Surrogate-model predictions

Within ML-HSE06, a complex of Pt replacing a C atom and an extra, interstitial F atom in 4H-SiC is found to have a complex binding energy for total charge -2 of 0.45 eV.
Within ML-estimated r2SCAN, the -3 state of As_Al–V_Al pair in wurtzite AlN is found to have a hopping barrier for long-range diffusion of 2.72 eV.
Zn substituting for Y beside Sc in place of one Y atom in cubic Y2O3 (Ia-3) was studied in ML-HSE06, where its binding energy when E_F lies at mid-gap equals 0.17 eV.
Within ML-estimated HSE06, the nearest-neighbour configuration of the Cl-on-O substitution and Ag substituting for Ge in rutile GeO2 (remark: shallow levels aren't counted) is found to have a (-1/-2) level measured from the valence band maximum of 1.7 eV.
One N atom in an interstitial position and Mo occupying one Ti site on neighbouring sites in anatase TiO2 was studied in ML-estimated HSE06, where its pair binding energy at total charge +7 equals -1.09 eV.
The 1NN complex of one Sn atom in place of a host Al atom with the Zr-on-Al substitution in α-Al2O3 was studied in ML-estimated HSE06, where its energy lowering upon pairing, Sn_Al(+1) + Zr_Al(+1) → Sn_Al–Zr_Al(+2) equals -0.39 eV.
Within ML-predicted HSE06, a single Y atom replacing Hf directly beside Cu on the Hf sublattice in HfSiO4 (I41/amd) is found to have a binding energy (positive if they attract) (between neutral defects) of 0.82 eV.
Within estimated HSE06, a nearest-neighbor pair of interstitial Co and Y at a Be site in wurtzite BeO is found to have a charge-neutral pair binding energy of 2.85 eV.
Within estimated HSE06, C on Si's site next to Ga on Si's site in β-Si3N4 is found to have an energy released by the reaction C_Si(0) + Ga_Si(0) → C_Si–Ga_Si(0) of 0.93 eV.
Within ML-estimated HSE06, Al migration by the interstitial mechanism in HfZrO4 (Pc) (ordered ferroelectric, charge +1) is found to have a migration barrier of 1.93 eV.
Within surrogate HSE06, N occupying one O site as a nearest neighbour of C occupying one O site in β-Ga2O3 is found to have a binding energy (attraction positive) for C_O(+3) + N_O(0) → C_O–N_O(+3) of 3.25 eV.
A complex of B substituting for Hf and interstitial H in HfO2 (Pca21) was studied in ML-predicted HSE06, where its energy released by the reaction B_Hf(+1) + H_i(+1) → B_Hf–H_i(+2) equals 0.99 eV.